Machine-learning estimates, not calculations

| Compound | Functional | Remark | Result |
|---|---|---|---|
| cubic gallium phosphide (100)/perovskite potassium tantalate (110) interface | surrogate r2SCAN+rVV10 | - | work of separation per unit area 0.9 J/m^2 |
| cubic Laves phase PrPt$_{2}$ (111)/orthorhombic ruthenium diboride (001) interface | surrogate r2SCAN+rVV10 | - | work of separation per unit area 4 J/m^2 |
| I4/mmm Ba2ZnN2(001) on R-3m Cs2O(0001) | surrogate r2SCAN+rVV10 | - | work of separation per unit area 0.2 J/m^2 |
| cubic Co$_{2}$MnSi (111)/cubic V$_{3}$Ge (111) interface | surrogate r2SCAN+rVV10 | - | work of separation per unit area 5.4 J/m^2 |
| CsCl-type TmTl (111)/hexagonal boron nitride (0001) interface | surrogate r2SCAN+rVV10 | this method failed a lab check: work of separation | work of separation per unit area 0.5 J/m^2 |
| cubic Pd$_{3}$Sn (111)/hexagonal vanadium aluminum carbide (0001) interface | surrogate r2SCAN+rVV10 | - | work of separation per unit area 4.6 J/m^2 |
| bcc lithium (100)/tetragonal hafnium dihydride (101) interface | surrogate r2SCAN+rVV10 | - | work of separation per unit area 1.3 J/m^2 |
| hexagonal Sc$_{5}$Si$_{3}$ (0001)/hexagonal titanium diboride (0001) interface | surrogate r2SCAN+rVV10 | - | work of separation per unit area 4 J/m^2 |
| P-3m1 Sc2C(10-10) on P212121 KAs(001) | surrogate r2SCAN+rVV10 | this method failed a lab check: work of separation | work of separation per unit area 1.1 J/m^2 |
| rhombohedral lanthanum aluminate (10$\bar{1}$4)/cubic ScNiSb (110) interface | surrogate r2SCAN+rVV10 | - | work of separation per unit area 1.2 J/m^2 |
| tetragonal tungsten trioxide (001)/cubic strontium zirconate (100) interface | surrogate r2SCAN+rVV10 | - | work of separation per unit area 0.5 J/m^2 |
| L12 HfIr$_{3}$ (110)/orthorhombic La$_{3}$TaO$_{7}$ (001) interface | surrogate r2SCAN+rVV10 | this method failed a lab check: work of separation | work of separation per unit area 2.6 J/m^2 |
| P63/mmc Re(10-10) on P63/mmc AuSn(10-11) | surrogate r2SCAN+rVV10 | - | work of separation per unit area 2.8 J/m^2 |
| I4/mmm Bi2O2Se(101) on P6/mmm Li3N(11-20) | surrogate r2SCAN+rVV10 | - | work of separation per unit area 1.9 J/m^2 |
| cubic cobalt monosilicide (111)/hexagonal potassium antimonide (10$\bar{1}$0) interface | surrogate r2SCAN+rVV10 | this method failed a lab check: work of separation | work of separation per unit area 1.4 J/m^2 |
| orthorhombic LaOS (111)/rhombohedral KLaTe$_{2}$ (0001) interface | surrogate r2SCAN+rVV10 | - | work of separation per unit area 0.6 J/m^2 |
| cubic hafnium nitride (100)/orthorhombic dimolybdenum carbide (010) interface | surrogate r2SCAN+rVV10 | - | work of separation per unit area 3.4 J/m^2 |
| hexagonal rhenium (0001)/tetragonal titanium aluminide (001) interface | surrogate r2SCAN+rVV10 | - | work of separation per unit area 5.5 J/m^2 |
| α2-Ti$_{3}$Al (20$\bar{2}$1)/face-centered cubic silver (110) interface | surrogate r2SCAN+rVV10 | - | work of separation per unit area 2.7 J/m^2 |
| tetragonal TaMoN (001)/tetragonal Zr$_{9}$S$_{2}$ (001) interface | surrogate r2SCAN+rVV10 | - | work of separation per unit area 3 J/m^2 |
| hexagonal tungsten carbide (10$\bar{1}$0)/cubic germanium (111) interface | surrogate r2SCAN+rVV10 | this method failed a lab check: work of separation | work of separation per unit area 2.5 J/m^2 |
| TiAl(101) on BaO(110) (rock salt structure) | surrogate r2SCAN+rVV10 | this method failed a lab check: a work of adhesion's change between two substrates | interface separation energy 1.5 J/m^2 |
| orthorhombic Cu$_{2}$SnTe$_{3}$ (010)/hexagonal ruthenium (10$\bar{1}$0) interface | surrogate r2SCAN+rVV10 | - | work of separation per unit area 2.5 J/m^2 |
| α-ThSiO$_{4}$ (110)/orthorhombic InGaN$_{2}$ (100) [wurtzite (11-20)] interface | surrogate r2SCAN+rVV10 | - | work of separation per unit area 1 J/m^2 |